Estimated by a model fitted to DFT

formula, theory, remark, result
film of tetragonal GeO2(100) on tetragonal InPS4(100), ML-predicted r²SCAN+rVV10, -, ideal work of separation (W_sep) 0.2 J m⁻²
film of fcc Pt(100) on marcasite-type CuSe2(001), ML-predicted r²SCAN+rVV10, -, ideal work of separation (W_sep) 2.6 J m⁻²
P-3m1 PdTe2(0001) on I4/m Nb5Se4(110), ML-predicted r²SCAN+rVV10, -, ideal work of separation (W_sep) 0.7 J m⁻²
film of ferroelectric orthorhombic HfO2(110) on B1 KI(100), ML-predicted r²SCAN+rVV10, -, ideal work of separation (W_sep) 0.8 J m⁻²
film of cubic Mg2Sn(110) on orthorhombic BeSiN2(010), ML-predicted r²SCAN+rVV10, -, ideal work of separation (W_sep) 1.2 J m⁻²
film of TaN(10-10) [P-62m] on fcc Ac(100), ML-predicted r²SCAN+rVV10, -, ideal work of separation (W_sep) 3.3 J m⁻²
film of monoclinic InTaO4(010) on rhombohedral Bi2Se3(0001), ML-predicted r²SCAN+rVV10, -, ideal work of separation (W_sep) 0.3 J m⁻²
Fm-3m NbN(100) on Pnma GdScO3(100), ML-predicted r²SCAN+rVV10, this method failed a lab check: work of separation, ideal work of separation (W_sep) 2.2 J m⁻²
film of cubic CoSi(100) on hexagonal Pm(0001), ML-predicted r²SCAN+rVV10, -, ideal work of separation (W_sep) 3.4 J m⁻²
film of trigonal CaMg2N2(0001) on brownmillerite Ba2In2O5(100), ML-predicted r²SCAN+rVV10, -, ideal work of separation (W_sep) 1.5 J m⁻²
Pm-3m Pd3Sn(111) on I4/mmm Ba2SnO4(001), ML-predicted r²SCAN+rVV10, this method failed a lab check: work of separation, ideal work of separation (W_sep) 0.7 J m⁻²
Fm-3m InTe(110) on Ccce AuSn4(001), ML-predicted r²SCAN+rVV10, -, ideal work of separation (W_sep) 0.7 J m⁻²
film of orthorhombic TiGe2(001) on bcc Nb(110), ML-predicted r²SCAN+rVV10, -, ideal work of separation (W_sep) 4 J m⁻²
film of fcc Pb(100) on bcc Mo(100), ML-predicted r²SCAN+rVV10, -, ideal work of separation (W_sep) 2.7 J m⁻²
film of vacancy-ordered double perovskite Cs2ZrCl6(111) on cubic ZnS(111)B, ML-predicted r²SCAN+rVV10, -, ideal work of separation (W_sep) 0.4 J m⁻²
film of D03 LaMg3(111) on hexagonal Ti(10-10), ML-predicted r²SCAN+rVV10, -, ideal work of separation (W_sep) 2.8 J m⁻²
film of fcc Pt(110) on tetragonal ZrSiS(001), ML-predicted r²SCAN+rVV10, -, ideal work of separation (W_sep) 2 J m⁻²
film of cubic SnF3(111) on SiC(111)B [F-43m], ML-predicted r²SCAN+rVV10, -, ideal work of separation (W_sep) 1.8 J m⁻²
P63/mmc Lu(0001) on P63/mmc WS2(0001), ML-predicted r²SCAN+rVV10, this method failed a lab check: work of separation, ideal work of separation (W_sep) 1.7 J m⁻²
film of hexagonal AlB2(0001) on CsCl-type TbZn(111), ML-predicted r²SCAN+rVV10, -, ideal work of separation (W_sep) 3.5 J m⁻²
film of tetragonal Ti5Se4(100) on hexagonal MoS2(0001), ML-predicted r²SCAN+rVV10, this method failed a lab check: work of separation, ideal work of separation (W_sep) 0.3 J m⁻²
film of cubic Ca(100) on tetragonal NaMgAs(101), ML-predicted r²SCAN+rVV10, this method failed a lab check: work of separation, ideal work of separation (W_sep) 0.8 J m⁻²
Fm-3m VN(100) on P42/mnm MgSb2O6(001), ML-predicted r²SCAN+rVV10, this method failed a lab check: work of separation, ideal work of separation (W_sep) 3.1 J m⁻²
OsO2(101) (rutile type)/Ni(001) interface, ML-predicted r²SCAN+rVV10, "this method has passed no lab check, and failed one on pairs that react", separation work 3.1 J m⁻²